Estimates for ideal, clean interfaces

CuZn(110) on Ca-ended CaSnO3(010) (orthorhombic perovskite structure) by surrogate r2SCAN+rVV10 (remark: this method failed a lab check: a work of adhesion's change between two substrates) => W_sep 0.96 J m⁻²
copper(111) on top of NdPdBi(110) by surrogate r2SCAN+rVV10 (remark: this method failed a lab check: work of separation) => W_sep 2.08 J m⁻²
barium magnesium fluoride (010) on top of tetragonal barium titanate (100) by surrogate r2SCAN+rVV10 => W_sep 1.16 J m⁻²
tungsten(110)/yttrium diboride (10−11) (aluminium diboride type) interface by surrogate r2SCAN+rVV10 (remark: this method has passed no lab check, and failed one on pairs that react) => W_sep 3.52 J m⁻²
Hf2Ge(101) on top of LaMg3(100) by surrogate r2SCAN+rVV10 => W_sep 2.16 J m⁻²
I4/m Nb5Se4(100) on Pm-3m RbCaF3(100) by surrogate r2SCAN+rVV10 (remark: this method failed a lab check: work of separation) => W_sep 0.22 J m⁻²
ScNi2(110) on top of zirconium dihydride (101) by surrogate r2SCAN+rVV10 => W_sep 2.94 J m⁻²
Pm-3m ThRh3(100) on Pm-3m RuAl(110) by surrogate r2SCAN+rVV10 => W_sep 4.58 J m⁻²